All values below are estimates from a machine-learned model of what the named method would give, not calculations or measurements. Some random noise has been added.

The binding energy (positive if they attract) (between neutral defects) obtained with ML-estimated HSE06 hybrid DFT for C on Cd's site next to interstitial N in zinc-blende CdTe (F-43m) is 4.0 eV.
As for a single GaAsV defect in diamond-cubic Ge (Fd-3m), the total association energy (energy released when the vacancy and all dopants come together, all species neutral) with ML-estimated HSE06 hybrid DFT comes out at 2.32 eV.
Checked the ML-estimated r²SCAN+rVV10 relaxed separation work for a layer of Bi (0001) on a substrate of Al-terminated V2AlC (0001) with 13.9 atoms of fluorine per square nanometre sandwiched between them (remark: this method has passed no lab check, and failed one on pairs that react) and got 0.43 J/m2.
Estimated pair binding energy for neutral defects (energy released on pairing) for As on In's site next to Mn on In's site in zinc-blende InP (F-43m) (ML-estimated HSE06 hybrid DFT): 0.84 eV.
The short answer is that the ML-estimated r²SCAN+rVV10 relaxed work of separation (impurity left on the energetically preferred surface) for the interface between Os (0001) and β-gallia-type Ga2O3 (100) containing chlorine impurities at 5.7e14 cm⁻² (remark: this method failed a lab check: a work of adhesion's change between two substrates) is 0.66 J/m2.
For reference, the ML-estimated r2SCAN meta-GGA dopant segregation energy for the Li_i defect at the buried interface of a-ZrO1.71N0.19-covered SiGe3 (001) (remark: an idealized interface; a learned potential made the glass) is about -2.0 eV.
ML-estimated r2SCAN meta-GGA predicts the energy of segregation (dopant at the optimal interface site minus dopant in the semiconductor) for tellurium on the Ge sublattice at the interface of Ti3Ir (relaxed from COD 1537950) on Ge (111) (remark: an idealized interface) to be -2.03 eV.
